Compound & Symmetry & System & Method & Remark & Result \\
\hline
Mo2TeSe3 & Pm & missing Te atom, in the growth that favours it most & ML-r2SCAN+rVV10 with HSE06 band edges & further charges may be stable & E_form (E_F at midgap) 1.8 eV \\
PtSO3 & C2/m & - & ML-r2SCAN+rVV10 & - & electron band mass 1.0 m0 \\
bilayer HfNI (space group 59) & - & - & ML-r2SCAN+rVV10 & this method failed a lab check & work of separation 0.28 J/m² \\
CuGa2VN4 & Pmn21 & (101) surface & ML-r2SCAN & - & VBM depth below vacuum 5.0 eV \\
a-As–Sb–Se (41 at.% As, 18 at.% Sb and 41 at.% Se) & - & - & ML-HSE06 & a learned potential made the glass & estimated E_g excluding tail states 1.8 eV \\
BaMg9Zn2Te12 & P2_1/c & - & ML-r2SCAN & - & directionally averaged lattice thermal conductivity κ_l at room temperature for a monoisotopic composition (Peierls–Boltzmann equation, r2SCAN) 0.6 W/m-K \\
DyLaO3 & R-3 & - & ML-r2SCAN & - & m_h* 3.0 m0 \\
a-Si-Hf-O-N (cation ratio Si:Hf = 64:36, N/(N+O) = 0.35) & - & - & ML-r2SCAN with HSE06's shift & a learned potential made the glass; this method failed a lab check & estimated optical gap E_opt from Tauc extrapolation 4.3 eV \\
a-ZnSnGaOx (Zn:Sn:Ga = 52:28:20) & - & - & ML-r2SCAN+rVV10 & a learned potential made the glass & E 110 GPa \\
CaAl2MgAg4 & P4_2/mmc & - & ML-r2SCAN & - & E_form -0.2 eV/atom \\
Ni3Sb on top of hafnium oxide & - & - & ML-r2SCAN & a learned potential made the glass; this method failed a lab check & gate electrode EWF 4.3 eV \\
Be4SeS3 & Pmn21 & - & ML-r2SCAN & - & estimated E_gap 3.9 eV \\
C2H8Cl3MnN & R3m & - & ML-r2SCAN+rVV10 & - & electron band mass 13 m0 \\
Mn2FeSbO6 (11-20) & R3c & from the bulk band edges & ML-r2SCAN+U & - & VBM depth below vacuum 6.0 eV \\
Sc4SeS5 & C2/m & interstitial S, in the growth that favours it most & ML-r2SCAN with HSE06 band edges & further charges may be stable & E_form (E_F at midgap) 1.3 eV \\
Be2AgCaO4 & C2/m & - & ML-r2SCAN & - & bulk modulus K 128 GPa \\